Estimated by a model fitted to DFT

Q: What does ML-predicted HSE06 give for the nearest-neighbour pair of substitutional La on the Ga site and Ca substituting for Ga in β-Ga2O3?
A: The complex binding energy for total charge 0 is 0.3 eV.

Q: What does ML-predicted HSE06 give for the nearest-neighbour configuration of substitutional Re on the Al site and a single Li interstitial in wurtzite AlN (remark: shallow levels aren't counted)?
A: The ε(0/-1) above the valence band maximum is 5.19 eV.

Q: What does ML-predicted HSE06 give for interstitial H in the first coordination shell of the C_i defect in SiGe, ordered as zinc blende (the real alloy is random)?
A: The energy released by the reaction C_i(0) + H_i(+1) → C_i–H_i(+1) is 1.49 eV.

Q: What does ML-predicted HSE06 give for the nearest-neighbour pair of a single Fe interstitial and the C_Si substitutional defect in α-quartz SiO2 (space group P3221)?
A: The pair binding energy for a Fermi level at mid-gap is 0.81 eV.

Q: What does estimated HSE06 give for the Y_Ge substitutional defect and the P_Ge substitutional defect side by side in germanium?
A: The binding energy of the complex formed via P_Ge(+1) + Y_Ge(-1) → P_Ge–Y_Ge(0) is 0.89 eV.

Task: estimate the ML-estimated HSE06 result for vacancy-mediated P_O (V_O partner) in charge state +1 in BeO (space group P63mc) (wurtzite).
Answer: migration barrier 2.96 eV

Q: What does estimated HSE06 give for a complex of tin substituting for gallium and tungsten replacing a gallium atom in wurtzite GaN?
A: The energy gain upon Sn_Ga(+1) + W_Ga(+1) → Sn_Ga–W_Ga(+2) is -0.35 eV.

Q: What does surrogate HSE06 give for B on Zr's site next to a vacancy of O in monoclinic ZrO2 (space group P21/c)?
A: The neutral binding energy is 4.01 eV.

Q: What does ML-estimated HSE06 give for N on B's site next to W on B's site in hexagonal BN (remark: shallow levels aren't counted)?
A: The transition level above valence band (+2/+1) is 1.43 eV.

Task: estimate the ML-estimated HSE06 result for a complex of calcium at an aluminum site and an extra, interstitial chlorine atom in alpha-Al2O3 (space group R-3c).
Answer: stabilization energy of the pair in Ca_Al(-1) + Cl_i(-1) → Ca_Al–Cl_i(-2) 0.3 eV

Q: What does ML-predicted HSE06 give for a nearest-neighbor pair of a Ta atom occupying a Ca site and Mg substituting for Ca in cubic CaF2?
A: The binding energy evaluated at the conduction band's bottom is 0.14 eV.

Task: estimate the surrogate HSE06 result for a single Hf interstitial and W substituting for Hf side by side in m-HfO2 (remark: shallow levels aren't counted).
Answer: ε(+4/+3) − E_V 3 eV

Task: estimate the ML-predicted r2SCAN result for Br_int in the +1 charge state in zinc-blende ZnSe.
Answer: migration barrier 0.54 eV

Q: What does ML-HSE06 give for the nearest-neighbour pair of the Ag_C substitutional defect and a vacancy on the Si sublattice in 4H-SiC?
A: The charge-conserving binding energy for Ag_C(-1) + v_Si(-1) → Ag_C–v_Si(-2) is 4.27 eV.

Task: estimate the estimated HSE06 result for the Ta_Si-V_Si complex in orthorhombic Si2N2O (remark: shallow levels aren't counted).
Answer: transition level above valence band (-1/-2) 3.47 eV

Task: estimate the ML-estimated HSE06 result for the first-neighbour pair formed by the C_Si substitutional defect and substitutional Sn on the Si site in beta-Si3N4 (space group P63/m).
Answer: charge-conserving binding energy for C_Si(-2) + Sn_Si(0) → C_Si–Sn_Si(-2) 1.06 eV